# A fitted model's guesses for possibly hypothetical materials (not first-principles results)

1L GeSe on a RhTe2 electrode was studied in ML-r2SCAN+rVV10, where its work of adhesion W_adh for rigid separation equals 0.40 J/m².
monolayer GaTe on Ag(100) was studied in ML-r2SCAN+rVV10, where its work of adhesion W_adh for rigid separation equals 0.63 J/m².
Within ML-r2SCAN+rVV10, 1L HfSe2 on an Au(100) electrode is found to have a work of adhesion W_adh for rigid separation of 0.66 J/m².
Within ML-r2SCAN+rVV10, monolayer Sb2Te3 on Pb(110) is found to have a work of adhesion W_adh for rigid separation of 0.47 J/m².
1L BiOI on a Ti2CCl2 electrode was studied in ML-r2SCAN+rVV10, where its work of adhesion W_adh for rigid separation equals 0.23 J/m².
Within ML-r2SCAN+rVV10, 1L WSe2 on a W(100) electrode is found to have a work of adhesion W_adh for rigid separation of 1.60 J/m².
1L SnS2 on a NiTe2 electrode was studied in ML-r2SCAN+rVV10, where its work of adhesion W_adh for rigid separation equals 0.28 J/m².
Within ML-r2SCAN+rVV10, 1L BiOBr on a Td-WTe2 electrode is found to have a work of adhesion W_adh for rigid separation of 0.21 J/m².